PbTiO3–LaGaO3 heterointerface (substrate: BaHf0.75Ti0.25O3(001)) by an ML model of a dielectric-dependent hybrid with spin–orbit coupling (remark: this method failed a lab check) -> band offset VBM(PbTiO3) − VBM(LaGaO3) 1.00 eV
PbTi0.25Ge0.75O3–NaSbO3 heterointerface (substrate: GdScO3(001)) by an ML model of a dielectric-dependent hybrid with spin–orbit coupling (remark: this method failed a lab check) -> band offset VBM(PbTi0.25Ge0.75O3) − VBM(NaSbO3) 1.54 eV
SrTi0.75Hf0.25O3–YScO3 heterointerface (substrate: SrTiO3(001)) by an ML model of a dielectric-dependent hybrid with spin–orbit coupling (remark: this method failed a lab check) -> band offset VBM(SrTi0.75Hf0.25O3) − VBM(YScO3) 0.05 eV
SrZr0.75Sn0.25O3–CaSnO3 heterointerface (substrate: LaInO3(001)) by an ML model of a dielectric-dependent hybrid with spin–orbit coupling (remark: this method failed a lab check) -> band offset VBM(SrZr0.75Sn0.25O3) − VBM(CaSnO3) 0.05 eV
K0.5Ag0.5NbO3–BaHf0.5Ti0.5O3 heterointerface (substrate: YScO3(001)) by an ML model of a dielectric-dependent hybrid with spin–orbit coupling (remark: this method failed a lab check) -> band offset VBM(K0.5Ag0.5NbO3) − VBM(BaHf0.5Ti0.5O3) 0.49 eV
β-AlIn0.5Ga0.5O3–β-Al0.5Ga1.5O3 heterointerface (substrate: β-Al1.25Ga0.75O3(001)) by an ML model of a dielectric-dependent hybrid with spin–orbit coupling (remark: this method failed a lab check) -> band offset VBM(β-AlIn0.5Ga0.5O3) − VBM(β-Al0.5Ga1.5O3) 0.14 eV
β-Al0.25In0.5Ga1.25O3/β-Al0.75In0.5Ga0.75O3 on β-Al0.75In0.25GaO3(001) by an ML model of a dielectric-dependent hybrid with spin–orbit coupling (remark: this method failed a lab check) -> band offset VBM(β-Al0.25In0.5Ga1.25O3) − VBM(β-Al0.75In0.5Ga0.75O3) 0.09 eV
Sr0.5Pb0.5Zr0.25Ti0.75O3–PbTiO3 heterointerface (substrate: LaScO3(001)) by an ML model of a dielectric-dependent hybrid with spin–orbit coupling (remark: this method failed a lab check) -> band offset VBM(Sr0.5Pb0.5Zr0.25Ti0.75O3) − VBM(PbTiO3) -0.24 eV
KNbO3–SrHfO3 heterointerface (substrate: CaZr0.5Hf0.5O3(001)) by an ML model of a dielectric-dependent hybrid with spin–orbit coupling (remark: this method failed a lab check) -> band offset VBM(KNbO3) − VBM(SrHfO3) 0.52 eV
Ba0.5Sr0.5Zr0.25Hf0.75O3–BiScO3 heterointerface (substrate: NdScO3(001)) by an ML model of a dielectric-dependent hybrid with spin–orbit coupling (remark: this method failed a lab check) -> band offset VBM(Ba0.5Sr0.5Zr0.25Hf0.75O3) − VBM(BiScO3) -1.33 eV
β-Al1.25Ga0.75O3–β-In0.25Ga1.75O3 heterointerface (substrate: β-Al0.75Ga1.25O3(001)) by an ML model of a dielectric-dependent hybrid with spin–orbit coupling (remark: this method failed a lab check) -> band offset VBM(β-Al1.25Ga0.75O3) − VBM(β-In0.25Ga1.75O3) -0.26 eV
AgTaO3/SrZrO3 on Ba0.5Sr0.5HfO3(001) by an ML model of a dielectric-dependent hybrid with spin–orbit coupling (remark: this method failed a lab check) -> band offset VBM(AgTaO3) − VBM(SrZrO3) 1.02 eV
β-In0.5Ga1.5O3/β-AlGaO3 on β-Al0.75Ga1.25O3(−201) by an ML model of a dielectric-dependent hybrid with spin–orbit coupling (remark: this method failed a lab check) -> band offset VBM(β-In0.5Ga1.5O3) − VBM(β-AlGaO3) 0.58 eV
PbTiO3/PbSn0.25Ti0.75O3 on SrTiO3(001) by an ML model of a dielectric-dependent hybrid with spin–orbit coupling (remark: this method failed a lab check) -> band offset VBM(PbTiO3) − VBM(PbSn0.25Ti0.75O3) 0.11 eV
LaAl0.5Lu0.5O3/NaSbO3 on KTaO3(001) by an ML model of a dielectric-dependent hybrid with spin–orbit coupling (remark: this method failed a lab check) -> band offset VBM(LaAl0.5Lu0.5O3) − VBM(NaSbO3) 0.82 eV
BaTi0.5Ge0.5O3–Ba0.5Sr0.5TiO3 heterointerface (substrate: BiAlO3(001)) by an ML model of a dielectric-dependent hybrid with spin–orbit coupling (remark: this method failed a lab check) -> band offset VBM(BaTi0.5Ge0.5O3) − VBM(Ba0.5Sr0.5TiO3) -0.21 eV
β-Al0.25In0.25Ga1.5O3–β-Al1.5In0.25Ga0.25O3 heterointerface (substrate: β-Al0.75In0.5Ga0.75O3(010)) by an ML model of a dielectric-dependent hybrid with spin–orbit coupling (remark: this method failed a lab check) -> band offset VBM(β-Al0.25In0.25Ga1.5O3) − VBM(β-Al1.5In0.25Ga0.25O3) 0.22 eV
Sr0.5Pb0.5TiO3–Sr0.5Pb0.5Zr0.5Ti0.5O3 heterointerface (substrate: NaNbO3(001)) by an ML model of a dielectric-dependent hybrid with spin–orbit coupling (remark: this method failed a lab check) -> band offset VBM(Sr0.5Pb0.5TiO3) − VBM(Sr0.5Pb0.5Zr0.5Ti0.5O3) 0.11 eV
Sr0.5Pb0.5ZrO3–SrZrO3 heterointerface (substrate: Y0.5Bi0.5ScO3(001)) by an ML model of a dielectric-dependent hybrid with spin–orbit coupling (remark: this method failed a lab check) -> band offset VBM(Sr0.5Pb0.5ZrO3) − VBM(SrZrO3) 1.39 eV
KTaO3–PbHf0.25Sn0.75O3 heterointerface (substrate: PbHfO3(001)) by an ML model of a dielectric-dependent hybrid with spin–orbit coupling (remark: this method failed a lab check) -> band offset VBM(KTaO3) − VBM(PbHf0.25Sn0.75O3) -0.44 eV
Sr0.5Pb0.5SnO3–SrSnO3 heterointerface (substrate: BaZr0.5Ti0.5O3(001)) by an ML model of a dielectric-dependent hybrid with spin–orbit coupling (remark: this method failed a lab check) -> band offset VBM(Sr0.5Pb0.5SnO3) − VBM(SrSnO3) 1.00 eV
Ca0.5Pb0.5Zr0.5Ge0.5O3/LaGaO3 on LSAT(001) by an ML model of a dielectric-dependent hybrid with spin–orbit coupling (remark: this method failed a lab check) -> band offset VBM(Ca0.5Pb0.5Zr0.5Ge0.5O3) − VBM(LaGaO3) 1.28 eV
PbTiO3–AgTa0.5Nb0.5O3 heterointerface (substrate: GdScO3(001)) by an ML model of a dielectric-dependent hybrid with spin–orbit coupling (remark: this method failed a lab check) -> band offset VBM(PbTiO3) − VBM(AgTa0.5Nb0.5O3) 0.41 eV
PbZrO3–KTaO3 heterointerface (substrate: SrHf0.5Ti0.5O3(001)) by an ML model of a dielectric-dependent hybrid with spin–orbit coupling (remark: this method failed a lab check) -> band offset VBM(PbZrO3) − VBM(KTaO3) 0.95 eV
β-Al0.75Ga1.25O3–β-Al1.25Ga0.75O3 heterointerface (substrate: β-Al0.75In0.25GaO3(010)) by an ML model of a dielectric-dependent hybrid with spin–orbit coupling (remark: this method failed a lab check) -> band offset VBM(β-Al0.75Ga1.25O3) − VBM(β-Al1.25Ga0.75O3) 0.09 eV
Sr0.5Pb0.5Ti0.25Ge0.75O3/BaZr0.5Sn0.5O3 on SrZr0.25Hf0.75O3(001) by an ML model of a dielectric-dependent hybrid with spin–orbit coupling (remark: this method failed a lab check) -> band offset VBM(Sr0.5Pb0.5Ti0.25Ge0.75O3) − VBM(BaZr0.5Sn0.5O3) 1.16 eV
AgNbO3–CaZr0.75Ti0.25O3 heterointerface (substrate: CaHf0.75Ti0.25O3(001)) by an ML model of a dielectric-dependent hybrid with spin–orbit coupling (remark: this method failed a lab check) -> band offset VBM(AgNbO3) − VBM(CaZr0.75Ti0.25O3) 1.22 eV
Ba0.5Ca0.5HfO3–NaSbO3 heterointerface (substrate: K0.5Ag0.5TaO3(001)) by an ML model of a dielectric-dependent hybrid with spin–orbit coupling (remark: this method failed a lab check) -> band offset VBM(Ba0.5Ca0.5HfO3) − VBM(NaSbO3) 0.29 eV
SrSnO3/LaScO3 on PbTiO3(001) by an ML model of a dielectric-dependent hybrid with spin–orbit coupling (remark: this method failed a lab check) -> band offset VBM(SrSnO3) − VBM(LaScO3) -0.83 eV
LaLuO3–NaSbO3 heterointerface (substrate: LaAl0.5Ga0.5O3(001)) by an ML model of a dielectric-dependent hybrid with spin–orbit coupling (remark: this method failed a lab check) -> band offset VBM(LaLuO3) − VBM(NaSbO3) 1.48 eV
La0.5Y0.5Al0.5Sc0.5O3–CaSnO3 heterointerface (substrate: SrTiO3(001)) by an ML model of a dielectric-dependent hybrid with spin–orbit coupling (remark: this method failed a lab check) -> band offset VBM(La0.5Y0.5Al0.5Sc0.5O3) − VBM(CaSnO3) 0.74 eV
PbZr0.75Sn0.25O3–BiScO3 heterointerface (substrate: LaScO3(001)) by an ML model of a dielectric-dependent hybrid with spin–orbit coupling (remark: this method failed a lab check) -> band offset VBM(PbZr0.75Sn0.25O3) − VBM(BiScO3) -0.03 eV